Machine-learning estimates, not calculations

Beryllium hopping between interstitial positions in ZnSe (+2 charge state) was studied in estimated r2SCAN, where its migration barrier equals 0.69 eV.

Within ML-estimated r2SCAN, Co migration by the vacancy mechanism in Pt (Fm-3m) (fcc, on Pt's site, paired with a vacancy of Pt) is found to have a migration barrier of 1.28 eV.

Tellurium hopping between interstitial positions in Si2N2O (Cmc21, no. 36) (orthorhombic, neutral) was studied in ML-r2SCAN, where its migration barrier equals 0.74 eV.

Potassium hopping between interstitial positions in Ge (+1 charge state) was studied in surrogate r2SCAN, where its migration barrier equals 1.35 eV.

N migration by the interstitial mechanism in Ga2O3 (C2/m) (β-phase, charge 0) was studied in ML-estimated r2SCAN, where its migration barrier equals 1.22 eV.

Silicon hopping between interstitial positions in TiO2 (P42/mnm, no. 136) (rutile, +2 charge state) was studied in ML-HSE06, where its migration barrier equals 1 eV.

Within estimated r2SCAN, the carbon–vacancy pair moving on the arsenic sublattice in GaAs (+2 charge state) is found to have a migration barrier of 2.27 eV.

Within surrogate r2SCAN, hafnium hopping between interstitial positions in ZrO2 (P21/c, no. 14) (monoclinic, neutral) is found to have a migration barrier of 2.49 eV.

Within ML-estimated r2SCAN, the silicon–vacancy pair moving on the oxygen sublattice in HfO2 (Pca21, no. 29) (polar orthorhombic, neutral) is found to have a migration barrier of 2.25 eV.

Sb migration by the interstitial mechanism in GaP (F-43m) (zinc-blende, charge +3) was studied in ML-estimated HSE06, where its migration barrier equals 1.61 eV.

Within ML-estimated HSE06, the calcium–vacancy pair moving on the boron sublattice in BN (F-43m, no. 216) (zinc-blende, -4 charge state) is found to have a migration barrier of 3.48 eV.

Germanium hopping between interstitial positions in CdTe (-2 charge state) was studied in ML-predicted r2SCAN, where its migration barrier equals 0.88 eV.

The nickel–vacancy pair moving on the silicon sublattice in TiSi2 (Fddd, no. 70) (C54) was studied in estimated r2SCAN, where its migration barrier equals 1.15 eV.

Within ML-estimated r2SCAN, the scandium–vacancy pair moving on the carbon sublattice in SiC (F-43m, no. 216) (3C, +3 charge state) is found to have a migration barrier of 5.6 eV.

Beryllium hopping between interstitial positions in Si (neutral) was studied in ML-r2SCAN, where its migration barrier equals 0.73 eV.

La migration by the interstitial mechanism in SiGe (F-43m) (ordered zinc-blende, charge +3) was studied in surrogate r2SCAN, where its migration barrier equals 1.46 eV.

Platinum hopping between interstitial positions in Cu2O (Pn-3m, no. 224) (cuprite, +2 charge state) was studied in ML-estimated HSE06, where its migration barrier equals 1.08 eV.

Within ML-predicted r2SCAN, the sodium–vacancy pair moving on the lanthanum sublattice in La2O3 (P-3m1, no. 164) (hexagonal, -5 charge state) is found to have a migration barrier of 1.6 eV.

Nitrogen hopping between interstitial positions in SnO2 (P42/mnm, no. 136) (rutile, -3 charge state) was studied in ML-estimated HSE06, where its migration barrier equals 1.34 eV.

Within estimated HSE06, beryllium hopping between interstitial positions in AlAs (+2 charge state) is found to have a migration barrier of 0.5 eV.

Within ML-predicted r2SCAN, palladium hopping between interstitial positions in ZnTe (+2 charge state) is found to have a migration barrier of 0.69 eV.

Fluorine hopping between interstitial positions in Nb was studied in ML-predicted r2SCAN, where its migration barrier equals 0.72 eV.

Arsenic hopping between interstitial positions in ZnS (F-43m, no. 216) (zinc-blende, -1 charge state) was studied in ML-HSE06, where its migration barrier equals 0.8 eV.

Tin hopping between interstitial positions in CaF2 (Fm-3m, no. 225) (fluorite-type, neutral) was studied in ML-predicted r2SCAN, where its migration barrier equals 0.79 eV.